compound; space group; case; method; result
Sr6Mg2V3P2; I-4, tetragonal; one vanadium and one phosphorus atom with their lattice sites swapped, charge: 0; ML-r²SCAN; antisite pair formation energy (nearby sites) 2.0 eV
Mg6SnBi3Sb2; Pmm2; -; ML-GGA-PBEsol; ρ(300 K) 49 μΩ·cm
Ce2Y2UO10; R-3m, rhombohedral; -; ML-HSE; predicted band-gap energy 3.0 eV
C22H36N4O8; P-1, triclinic; -; ML-HSE; predicted band-gap energy 4.8 eV